# Estimates from a network trained on simulations for possibly hypothetical materials (not calculations)

We ran ML-r²SCAN with HSE06 band edges on a H interstitial in MgBaO₂ (Cmcm, #63) (in the growth environment that most promotes this defect) (remark: further charges may be stable) and found that its formation energy (E_F = E_g/2) is 0.79 eV. When BaMgW2O8 (P-4n2) is calculated with ML-PBE0, the formation enthalpy is -2.56 eV per atom. When InAs/Zn₀.₂₅Cd₀.₃₁₂₅Mg₀.₄₃₇₅S₀.₇₅Se₀.₂₅, (001) orientation, at the in-plane lattice constant of InP is calculated with ML-HSE06+SOC (remark: this method failed a lab check), the valence band offset (first layer relative to the second layer) is 1.60 eV. When a film of Nb(110) on fluorite-structured SrF₂(111) is calculated with ML-r²SCAN+rVV10 with HSE06 band edges, the electron injection barrier is 2.46 eV.